Surrogate-model predictions

crystal; functional; remark; work of separation [J/m²]
hexagonal WC (101̄0)/cubic La (111) stack; ML-predicted r²SCAN+rVV10; -; 3.86
tetragonal ZrO₂ (001)/orthorhombic CaH₂ (001) stack; ML-predicted r²SCAN+rVV10; -; 1.09
hexagonal Ti₃Se₄ (101̄0)/orthorhombic Pb₃O₄ (100) stack; ML-predicted r²SCAN+rVV10; this method failed a lab check: work of separation; 2.97
cubic TiW (111) [bcc (111)]/orthorhombic LaInO₃ (110) stack; ML-predicted r²SCAN+rVV10; this method failed a lab check: work of separation; 3.43
tetragonal Hf₂Si (001)/trigonal Ti₂O (101̄0) stack; ML-predicted r²SCAN+rVV10; -; 4.19
Pm-3n Mo3Ga(100) on P42/nmc HfO2(001); ML-predicted r²SCAN+rVV10; this method failed a lab check: work of separation; 1.85
trigonal Ag₂F (101̄0)/hexagonal WN (101̄0) stack; ML-predicted r²SCAN+rVV10; -; 1.49
fcc Al (110)/β-KBiS₂ (112̄0) stack; ML-predicted r²SCAN+rVV10; this method failed a lab check: work of separation; 0.79
P21/c Bi2O3(010) on P63/mmc WSe2(0001); ML-predicted r²SCAN+rVV10; -; 0.26
P63/mmc ZrNi3(10-10) on P-421c Pd4Se(100); ML-predicted r²SCAN+rVV10; -; 4.06
monoclinic Nb₂Se₃ (101̄)/orthorhombic ZrPtGe (001) stack; ML-predicted r²SCAN+rVV10; -; 1.13
cubic PtSn₂ (111)/cubic LaNi₂ (111) stack; ML-predicted r²SCAN+rVV10; -; 1.94